Approximate values from a learned model (not first-principles results).

Y2Pd4Zn3Ge in P-4m2 / ML-DFT-r2SCAN / Im ε_inter at ħω = 1 eV: 40.7
Zr2Ni3Al5 in Cmc21 / ML-DFT-r2SCAN / Im ε_inter at ħω = 1 eV: 35.1
As5Al2Sn5 in C2/m / ML-DFT-r2SCAN / Im ε_inter at ħω = 1 eV: 17.9
IrCu3Ge2 in Ibam / ML-DFT-r2SCAN / Im ε_inter at ħω = 1 eV: 29.4
WPt2Pd in P4/mmm / ML-DFT-r2SCAN / Im ε_inter at ħω = 1 eV: 44.1
Ba2TaNbO6 in Fm-3m / ML-DFT-r2SCAN / Im ε_inter at ħω = 1 eV: 0.457
La5Zr28Si3P8Ru7 in P4/mcc / ML-DFT-r2SCAN / Im ε_inter at ħω = 1 eV: 38.4
BaNiCuSb2 in I-4m2 / ML-r²SCAN+rVV10 / Im ε_inter at ħω = 1 eV: 20.4
Rb3LiCd2F9 in P-3m1 / ML-DFT-r2SCAN / Im ε_inter at ħω = 1 eV: 1.02
BPt9Zn2 in P4/mmm / ML-DFT-r2SCAN / Im ε_inter at ħω = 1 eV: 40.1
Ta3Cr4Fe4 in C2/m / ML-DFT-r2SCAN / Im ε_inter at ħω = 1 eV: 46.0
ThTi2Fe9 in R-3m / ML-DFT-r2SCAN / Im ε_inter at ħω = 1 eV: 44.5